Machine-learning estimates, not calculations

{"formula": "4H-SiC", "sg": "P63mc", "case": "Te_Si-V_Si pair", "xc": "estimated HSE06", "remark": "shallow levels aren't counted", "transition level above valence band (0/-1) [eV]": 2.07}
{"formula": "orthorhombic Si2N2O", "case": "complex of a single Ba atom replacing Si and C on the N sublattice at nearest-neighbour separation", "xc": "ML-predicted HSE06", "remark": "shallow levels aren't counted", "transition level above valence band (+2/+1) [eV]": 0.76}
{"formula": "monoclinic HfO2", "case": "In_Hf substitution paired with Y replacing a Hf atom", "xc": "ML-predicted HSE06", "remark": "shallow levels aren't counted", "+1/0 level, VBM-referenced [eV]": 0.28}
{"formula": "α-quartz SiO2", "case": "nearest-neighbour pair of Sn occupying one Si site and Re at a site normally held by Si", "xc": "ML-estimated HSE06", "remark": "shallow levels aren't counted", "E(+3/+2) − E_VBM [eV]": 0.63}
{"formula": "wurtzite GaN", "case": "C on Ga's site next to Cl on N's site", "xc": "surrogate HSE06", "remark": "shallow levels aren't counted", "+1/0 charge-state transition energy above the VBM [eV]": 3.06}
{"formula": "wurtzite AlN", "case": "Li_Al-C_i complex", "xc": "surrogate HSE06", "remark": "shallow levels aren't counted", "E(-2/-4) − E_VBM [eV]": 5.05}
{"formula": "CaF2", "sg": "Fm-3m", "case": "As on Ca's site next to Ti on Ca's site", "xc": "surrogate HSE06", "remark": "shallow levels aren't counted", "+3/+2 level, VBM-referenced [eV]": 3.9}
{"formula": "θ-Al2O3", "case": "fluorine replacing an oxygen atom next to a Na_i interstitial", "xc": "estimated HSE06", "remark": "shallow levels aren't counted", "+2/0 thermodynamic level (from VBM) [eV]": 5.11}
{"formula": "HfZrO4", "sg": "Pc", "case": "Si-on-Hf substitution as a nearest neighbour of the B-on-Zr substitution, an ordered alloy", "xc": "ML-HSE06", "remark": "shallow levels aren't counted", "+2/+1 charge-state transition energy above the VBM [eV]": 0.77}
{"formula": "cubic Y2O3", "sg": "Ia-3", "case": "complex of Cl at an O site and a Sn atom occupying an Y site", "xc": "estimated HSE06", "remark": "shallow levels aren't counted", "-1/-2 thermodynamic level (from VBM) [eV]": 5.04}
{"formula": "fluorite CeO2", "case": "substitutional Ti on the Ce sublattice beside Al on the Ce site", "xc": "surrogate HSE06", "remark": "shallow levels aren't counted", "+2/+1 level, VBM-referenced [eV]": 0.71}
{"formula": "diamond", "case": "F_C substitution paired with a Mg atom occupying a C site", "xc": "surrogate HSE06", "remark": "shallow levels aren't counted", "transition level above valence band (-2/-3) [eV]": 5.02}
{"formula": "bixbyite In2O3", "case": "Be substituting for In next to Zr at a site normally held by In", "xc": "ML-predicted HSE06", "remark": "shallow levels aren't counted", "thermodynamic charge transition level (+2/+1) from the valence band [eV]": 0.59}
{"formula": "MgO", "sg": "Fm-3m", "case": "complex of a single S atom replacing O and Li on the Mg sublattice at nearest-neighbour separation", "xc": "ML-estimated HSE06", "remark": "shallow levels aren't counted", "location of ε(+1/0) above the valence band edge [eV]": 1.18}
{"formula": "ZrSiO4", "sg": "I41/amd", "case": "Y occupying one Si site paired with an interstitial C atom at nearest-neighbour distance", "xc": "estimated HSE06", "remark": "shallow levels aren't counted", "location of ε(+3/+1) above the valence band edge [eV]": 3.08}
{"formula": "h-BN", "sg": "P63/mmc", "case": "substitutional Mg on the B site immediately neighbouring one Ca atom in place of a host B atom", "xc": "ML-estimated HSE06", "remark": "shallow levels aren't counted", "transition level above valence band (0/-1) [eV]": 2.5}